the Nb$_{3}$Si(100)/Ba$_{3}$Nb$_{2}$O$_{8}$(01$\bar{1}$2) interface was studied in ML-r2SCAN+rVV10 with HSE06 band edges (remark: this method failed a lab check), where its Schottky barrier height for electrons equals 1.60 eV.
the LaSb(100)/ScF$_{3}$(110) interface, coincidence cell 2 was studied in ML-r2SCAN+rVV10 with HSE06 band edges (remark: this method failed a lab check), where its Schottky barrier height for electrons equals 1.54 eV.
the HfN(100)/LaCuO$_{2}$(01$\bar{1}$2) interface was studied in ML-r2SCAN+rVV10 with HSE06 band edges (remark: this method failed a lab check), where its Schottky barrier height for electrons equals 0.60 eV.
Within ML-r2SCAN+rVV10 with HSE06 band edges, the CuSe$_{2}$(101)/Cu$_{2}$WS$_{4}$(001) interface (remark: this method failed a lab check) is found to have a Schottky barrier height for electrons of 1.00 eV.